A fitted model's guesses for possibly hypothetical materials (not calculations):

| Formula | Symmetry | System | Theory | Result |
|---|---|---|---|---|
| triclinic TlNiMo2O8 | No. 2 | T/K = 300 | ML-r²SCAN+U | κ_lat without phonon-isotope scattering 1.1 W m-1 K-1 |
| trigonal Mg3TeSe2 | No. 164 | T/K = 300 | ML-r²SCAN+rVV10 | κ_lat without phonon-isotope scattering 3 W m-1 K-1 |
| ZnGaSe2 | Pmn21 | at 300 K | ML-r2SCAN | κ_lat without phonon-isotope scattering 9 W m-1 K-1 |
| BaCa2Si3S9 | Cmmm | - | ML-r2SCAN | isotropic average of the lattice thermal conductivity tensor at 300 K without isotopic disorder (phonon Boltzmann equation, r2SCAN meta-GGA) 1.0 W m-1 K-1 |
| orthorhombic SrCa2Se3 | No. 71 | T/K = 300 | ML-r²SCAN+rVV10 | κ_lat without phonon-isotope scattering 10 W m-1 K-1 |
| orthorhombic PtGeSe4 | No. 61 | T/K = 300 | ML-r²SCAN+rVV10 | κ_lat without phonon-isotope scattering 10 W m-1 K-1 |
| trigonal ZnNiFeGaO5 | No. 156 | T/K = 300 | ML-r²SCAN+U | κ_lat without phonon-isotope scattering 26 W m-1 K-1 |
| BeGa2GeN4 | I-42m | temperature: 300 | ML-r²SCAN+rVV10 | isotropic average of the lattice thermal conductivity tensor at 300 K without isotopic disorder (phonon Boltzmann equation, r2SCAN meta-GGA) 94 W m-1 K-1 |
| orthorhombic RbKLi2O2 | No. 54 | T/K = 300 | ML-r2SCAN | κ_lat without phonon-isotope scattering 1.9 W m-1 K-1 |
| tetragonal Cs2PtSe16 | No. 117 | temperature: 300 | ML-r²SCAN+rVV10 | isotropic average of the lattice thermal conductivity tensor at 300 K without isotopic disorder (phonon Boltzmann equation, r2SCAN meta-GGA) 0.29 W m-1 K-1 |
| monoclinic Cu3CrMn2O6 | No. 12 | temperature: 300 | ML-r2SCAN | isotropic average of the lattice thermal conductivity tensor at 300 K without isotopic disorder (phonon Boltzmann equation, r2SCAN meta-GGA) 27 W m-1 K-1 |
| Dy3Y3InBTe12 | P42/m | - | ML-r2SCAN | isotropic average of the lattice thermal conductivity tensor at 300 K without isotopic disorder (phonon Boltzmann equation, r2SCAN meta-GGA) 0.6 W m-1 K-1 |